| formula | space group | functional | lowest plasma frequency [eV] |
|---|---|---|---|
| NbAgAu2 | P4/mmm | ML-DFT-r2SCAN | 5.23 |
| Zr₃Y₄ | I4/mmm, tetragonal | ML-DFT-r2SCAN | 2.06 |